Surrogate-model predictions

{"formula": "cubic TbZn (111)/hexagonal TiB2 (10-12) interface", "xc": "ML-r2SCAN+rVV10", "work of separation [J/m²]": 3.47}
{"formula": "P4/nmm Bi2OS2(001) on Fdd2 PtF4(100)", "xc": "ML-r2SCAN+rVV10", "work of separation [J/m²]": 1.15}
{"formula": "cubic TbTe (100)/tetragonal Ta3B2 (110) interface", "xc": "ML-r2SCAN+rVV10", "work of separation [J/m²]": 2.22}
{"formula": "trigonal NiTe2 (0001)/tetragonal BaTiO3 (100) interface", "xc": "ML-r2SCAN+rVV10", "remark": "this method failed a lab check: work of separation", "work of separation [J/m²]": 0.46}
{"formula": "cubic LaRh2 (111)/hexagonal Pt2B (0001) interface", "xc": "ML-r2SCAN+rVV10", "work of separation [J/m²]": 3.31}
{"formula": "Hf (0001) on orthorhombic perovskite-structured LaGaO3 (010)", "xc": "ML-r2SCAN+rVV10", "remark": "this method failed a lab check: a work of adhesion's change between two substrates", "work of separation [J/m²]": 4.02}
{"formula": "hexagonal Co (10-10)/trigonal Ag2F (10-10) interface", "xc": "ML-r2SCAN+rVV10", "work of separation [J/m²]": 1.87}
{"formula": "hexagonal Ru (0001)/hexagonal Ta5N6 (0001) interface", "xc": "ML-r2SCAN+rVV10", "work of separation [J/m²]": 3.07}
{"formula": "hexagonal Co (0001)/cubic BAs (111)A interface", "xc": "ML-r2SCAN+rVV10", "remark": "this method failed a lab check: work of separation", "work of separation [J/m²]": 3.13}
{"formula": "Fm-3m SnF3(100) on P212121 BeO2H2(011)", "xc": "ML-r2SCAN+rVV10", "work of separation [J/m²]": 0.53}
{"formula": "cubic Nb3Te (100)/orthorhombic BiVO4 (010) interface", "xc": "ML-r2SCAN+rVV10", "remark": "this method failed a lab check: work of separation", "work of separation [J/m²]": 2.49}
{"formula": "Pm-3m YbIn(111) on I41/amd NbBO4(110)", "xc": "ML-r2SCAN+rVV10", "remark": "this method failed a lab check: work of separation", "work of separation [J/m²]": 1.67}
{"formula": "orthorhombic Ca2Si (100)/rhombohedral Ga2O3 (10-11) interface", "xc": "ML-r2SCAN+rVV10", "work of separation [J/m²]": 2.42}
{"formula": "Y (0001) on delafossite-structured PtCoO2 (01−12)", "xc": "ML-r2SCAN+rVV10", "remark": "this method has passed no lab check, and failed one on pairs that react", "work of separation [J/m²]": 4.13}
{"formula": "hexagonal CoSn (0001)/hexagonal Ni3N (0001) interface", "xc": "ML-r2SCAN+rVV10", "work of separation [J/m²]": 4.45}
{"formula": "cubic PrB6 (111)/tetragonal PdHg (101) interface", "xc": "ML-r2SCAN+rVV10", "work of separation [J/m²]": 1.82}